Surrogate-model predictions

InGaZnO4 (P2/m), complex formed by Ta replacing In and a Ga vacancy (Ta_In–V_Ga), an ordered alloy
functional: ML-HSE06
pair binding energy (isolated defects minus complex) for Fermi level at the conduction band minimum: 2.11 eV

ZnO, complex formed by Sc replacing Zn and a Zn vacancy (Sc_Zn–V_Zn)
functional: ML-HSE06
remark: shallow levels aren't counted
E(0/-) - E_VBM: 0.69 eV

anatase TiO2 (I4_1/amd), complex formed by Mg replacing Ti and Nb replacing Ti (Mg_Ti–Nb_Ti)
functional: ML-estimated HSE06
remark: shallow levels aren't counted
E(+/-) - E_VBM: 1.07 eV

theta-Al2O3 (C2/m), Ni on Al's site next to a vacancy of Al
functional: ML-HSE06
pair binding energy (isolated defects minus complex) for Ni_Al^0 + V_Al^+ ⇌ (Ni_Al-V_Al)^+: 0.51 eV

monoclinic ZrO2, complex formed by Cl replacing O and Nb replacing Zr (Cl_O–Nb_Zr)
functional: ML-predicted HSE06
remark: shallow levels aren't counted
E(0/-) - E_VBM: 4.93 eV

bixbyite In2O3, complex formed by an O vacancy and an interstitial Cr atom (V_O–Cr_i)
functional: estimated HSE06
remark: shallow levels aren't counted
E(4+/3+) - E_VBM: 1.39 eV

wurtzite GaN (P63mc), Cl on N's site next to Li on Ga's site
functional: surrogate HSE06
remark: shallow levels aren't counted
E(+/0) - E_VBM: 0.36 eV

WC-type TaN (P-6m2), V_N-mediated Mo_N diffusion
functional: ML-estimated r²SCAN
migration barrier: 4.93 eV

monoclinic HfO2 (P2_1/c), complex formed by Ca replacing Hf and P replacing O (Ca_Hf–P_O)
functional: ML-predicted HSE06
pair binding energy (isolated defects minus complex) for Ca_Hf^2- + P_O^+ ⇌ (Ca_Hf-P_O)^-: 1.03 eV

HfSiO4 (I41/amd), Be on Hf's site next to Ti on Hf's site
functional: surrogate HSE06
remark: shallow levels aren't counted
E(2-/3-) - E_VBM: 4.53 eV

rutile SnO2 (P42/mnm), Cl on O's site next to Li on Sn's site
functional: ML-HSE06
pair binding energy (isolated defects minus complex) for Cl_O^+ + Li_Sn^2- ⇌ (Cl_O-Li_Sn)^-: 2.47 eV

rock-salt TaC (Fm-3m), V_Ta-mediated Hf_Ta diffusion
functional: surrogate r²SCAN
migration barrier: 4.91 eV

zircon-type ZrSiO4 (I4_1/amd), interstitial N (N_i) diffusion, charge state -1
functional: estimated r²SCAN
migration barrier: 1.33 eV

Si, complex formed by Bi at a substitutional site and an interstitial Cu atom (Bi_Si–Cu_i)
functional: ML-predicted HSE06
remark: shallow levels aren't counted
E(2+/+) - E_VBM: 0.62 eV

wurtzite BeO (P6_3mc), complex formed by As replacing Be and Lu replacing Be (As_Be–Lu_Be)
functional: ML-HSE06
pair binding energy (isolated defects minus complex) for Fermi level at the conduction band minimum: 1.21 eV

beta-Si3N4, complex formed by Hf replacing Si and P replacing Si (Hf_Si–P_Si)
functional: ML-estimated HSE06
pair binding energy (isolated defects minus complex) for Hf_Si^- + P_Si^- ⇌ (Hf_Si-P_Si)^2-: 0.91 eV

low quartz (SiO2), complex formed by C replacing O and an interstitial Li atom (C_O–Li_i)
functional: estimated HSE06
pair binding energy (isolated defects minus complex) for C_O^- + Li_i^+ ⇌ (C_O-Li_i)^0: 1.79 eV

CdTe, V_Cd-mediated Mo_Cd diffusion, charge state -1
functional: ML-HSE06
migration barrier: 1.6 eV

BAs (F-43m), N migration by the interstitial mechanism, zinc-blende, charge 0
functional: ML-predicted HSE06
migration barrier: 1.57 eV

4H-SiC (P6_3mc), V_C-mediated K_C diffusion, charge state -3
functional: surrogate r²SCAN
migration barrier: 4.06 eV

2H-WS2, complex formed by Sb replacing W and Zr replacing W (Sb_W–Zr_W)
functional: ML-HSE06
pair binding energy (isolated defects minus complex) for Sb_W^- + Zr_W^- ⇌ (Sb_W-Zr_W)^2-: -0.41 eV

bixbyite Y2O3, complex formed by an Y vacancy and an interstitial vanadium atom
functional: surrogate HSE06
remark: shallow levels aren't counted
E_CBM - E(0/-): 2.27 eV

Ge, complex formed by C at a substitutional site and Sb at a substitutional site (C_Ge–Sb_Ge)
functional: ML-estimated HSE06
pair binding energy (isolated defects minus complex) for neutral pair from neutral constituents: 0.06 eV

HfZrO4 (Pc), complex formed by B replacing Zr and N replacing O (B_Zr–N_O), an ordered alloy
functional: ML-HSE06
remark: shallow levels aren't counted
E(6+/4+) - E_VBM: 1.07 eV